Calculated results with some random noise added

Calculations on C on Si's site next to C on Si's site in 4H-SiC [P63mc] with approximate HSE06 yield a binding energy for E$_{F}$ = E$_{v}$ + E$_{g}$/2 (> 0 is attractive) of -0.41 eV. Calculations on the Al–Ta complex (Al$_{Hf}$–Ta$_{Hf}$) in HfO$_{2}$ [Pca2$_{1}$] with approximate HSE06 yield a binding energy for Al$_{Hf}^{-}$ + Ta$_{Hf}^{0}$ → (Al$_{Hf}$–Ta$_{Hf}$)$^{-}$ (> 0 is attractive) of 0.03 eV.